Surrogate-model predictions

| Compound | Functional | Remark | Work of separation [J/m²] |
|---|---|---|---|
| hexagonal SrPd5(0001) with a β′-TaRu(110) overlayer | estimated r2SCAN+rVV10 | - | 4.9 |
| fcc Cu(110) with a TiSi2(021) [Cmcm] overlayer | estimated r2SCAN+rVV10 | - | 2.9 |
| Ce(111) on NiSi2(111) (fluorite structure) | estimated r2SCAN+rVV10 | this method has passed no lab check, and failed one on pairs that react | 3.1 |
| tetragonal CdSiAs2(110) with a tetragonal MnGa(001) overlayer | estimated r2SCAN+rVV10 | this method failed a lab check: work of separation | 2.4 |
| CaCu5-type ThIr5(0001) with a cubic HfB12(111) overlayer | estimated r2SCAN+rVV10 | - | 6.4 |